Values estimated by a neural network (not simulated directly).

Task: estimate the ML-r2SCAN+rVV10 result for Ga4Se3S (P63/mmc).
Answer: hole mass 0.43 m_e

Task: estimate the ML-DFT-r2SCAN result for Ga and Bi on each other's sites in Bi7GaO12 (C2/c) (charge: 0).
Answer: energy to exchange two nearby atoms 1.60 eV

Task: estimate the ML-r2SCAN+D3 result for amorphous aluminum-germanium-sulfur (9 at.% Al, 19 at.% Ge and 72 at.% S) (remark: a learned potential made the glass).
Answer: predicted gap without tail states 2.30 eV

Task: estimate the ML-DFT-r2SCAN result for HfCrMn4Ga6B6 (P3m1).
Answer: shear modulus 99 GPa

Q: What does ML-DFT-r2SCAN give for Sc5TiPt6 (Immm)?
A: The plasma frequency is 5.13 eV.

Q: What does ML-r2SCAN+rVV10 with HSE06 band edges give for vanadium on the Zr site in BaZrS3 (Pnma) (remark: further charges may be stable)?
A: The transition level above valence band (0/-1) is 0.99 eV.

Task: estimate the ML-DFT-r2SCAN result for Ga2Co6Si4Ni9Pd3 (P4/m).
Answer: predicted band gap 0.00 eV

Q: What does ML-DFT-r2SCAN give for Tl3Ca deposited on amorphous zirconia (remark: a learned potential made the glass; this method failed a lab check)?
A: The effective work function is 3.58 eV.

Q: What does ML-r2SCAN+U give for Y4ZrFeNi9O21 (R-3m)?
A: The formation energy is -2.12 eV per atom.

Task: estimate the ML-DFT-r2SCAN result for the (213) surface of Os4Pd3Pt (I4/mmm).
Answer: surface energy 2.30 J/m²

Task: estimate the ML-DFT-r2SCAN result for Ca3Y3SbSi2O14 (P321).
Answer: hole mass 6.9 m_e

Q: What does ML-r2SCAN+rVV10 with HSE06 band edges give for monolayer MoSSe (Se side down) on TiTe2 (remark: this method failed a lab check)?
A: The electron barrier is 1.32 eV.